Approximate values: calculated results with some random noise added.

This section concerns the H–H complex (Hᵢ–Hᵢ) in zinc blende ZnS (F4̄3m), whose binding energy E_b (positive if bound) for E_F = E_v + E_g/2 in approximate HSE06 hybrid DFT is about 1.64 eV.
With the approximate HSE06 hybrid DFT functional, the binding energy E_b (positive if bound) for Fermi level at the host's own trapped hole's level for the N–H complex (N_O–Hᵢ) in α-quartz GeO₂ (remark: the host may rearrange around N_O(+2)) works out to -1.80 eV.
Question: For the In–Zr complex (InGa–ZrGa) in beta-Ga₂O₃, what is the binding energy E_b (positive if bound) for In_Ga⁰ + Zr_Ga⁺ ⇌ (In_Ga-Zr_Ga)⁺ in approximate r2SCAN meta-GGA? Answer: 0.1 eV.
For the O–O complex (ON–ON) in beta-Si₃N₄, the binding energy E_b (positive if bound) for p-type limit, E_F = E_v at the approximate HSE06 hybrid DFT level of theory is -0.5 eV.
Evaluating the binding energy E_b (positive if bound) for Ba_Hf⁰ + S_O⁴⁺ ⇌ (Ba_Hf-S_O)⁴⁺ for the Ba–S complex (BaHf–SO) in m-HfO₂ (remark: Ba_Hf–S_O(+4) may not be converged; the host may rearrange around Ba_Hf(0)) with approximate r2SCAN meta-GGA gives 3.7 eV.
Note on the Al–Al complex (AlSc–AlSc) in cubic Sc₂O₃: binding energy E_b (positive if bound) for Al_Sc⁰ + Al_Sc⁰ ⇌ (Al_Sc-Al_Sc)⁰ with approximate HSE06 hybrid DFT is -0.1 eV.
The binding energy E_b (positive if bound) for Si_Al⁺ + Ti_Al⁺ ⇌ (Si_Al-Ti_Al)²⁺ that approximate HSE06 hybrid DFT assigns to Si on Al's site next to Ti on Al's site in wurtzite AlN (P63mc) is -0.6 eV.
The binding energy E_b (positive if bound) for v_O⁰ + Hᵢ⁻ ⇌ (v_O-Hᵢ)⁻ that approximate HSE06 hybrid DFT assigns to the vacancy–H complex (v_O–Hᵢ) in α-quartz GeO₂ (remark: the host may rearrange around H_i(-1)) is 0.3 eV.
The binding energy E_b (positive if bound) for C_O⁶⁺ + N_O⁻ ⇌ (C_O-N_O)⁵⁺ for the C–N complex (CO–NO) in HfO₂ (Pca2₁) (remark: C_O–N_O(+5) may not be converged; the host may rearrange around C_O(+6); C_O(+6) may not be converged), according to approximate HSE06 hybrid DFT, is about 2.65 eV.
Density functional theory with approximate HSE06 hybrid DFT puts the binding energy E_b (positive if bound) for E_F = E_v + E_g/2 for the As–Fe complex (AsN–FeGa) in wurtzite GaN at about 0.0 eV.
The predicted binding energy E_b (positive if bound) for N_O⁻ + S_O⁰ ⇌ (N_O-S_O)⁻ for the N–S complex (NO–SO) in wurtzite ZnO (remark: N_O–S_O can rearrange into a lower defect), using approximate PBE0, is 0.2 eV.
With exchange and correlation described by approximate HSE06 hybrid DFT, the binding energy E_b (positive if bound) for p-type limit, E_F = E_v for the As–O complex (As_Si–Oᵢ) in diamond cubic Si is about 0.0 eV.
As for Ge on Si's site next to Sn on Si's site in diamond cubic Si (Fd-3m), the binding energy E_b (positive if bound) for E_F = E_v + E_g/2 with approximate HSE06 hybrid DFT comes out at about 0.0 eV.
For a system consisting of the Al–B complex (AlC–BC) in diamond (C), the approximate r2SCAN meta-GGA binding energy E_b (positive if bound) for Al_C⁰ + B_C⁻ ⇌ (Al_C-B_C)⁻ is about -0.38 eV.
This section concerns the B–N complex (BN–NB) in hexagonal BN (remark: the host may rearrange around N_B(-1)), whose binding energy E_b (positive if bound) for n-type limit, E_F = E_c in approximate HSE06 hybrid DFT is about 8.47 eV.
